These calculated values have been blurred a little, so none is exact

[approximate HSE06] polar orthorhombic HfO2 (Pca21), N_O substitutional defect in the first coordination shell of the Sr_Hf substitutional defect (remark: the host may rearrange around N_O–Sr_Hf(+3)): charge-conserving binding energy for N_O(+3) + Sr_Hf(0) → N_O–Sr_Hf(+3) = 1.85 eV
[approximate HSE06] diamond cubic Si (Fd-3m), Sb atom occupying a Si site beside Bi replacing a Si atom: neutral-state association energy = 0.16 eV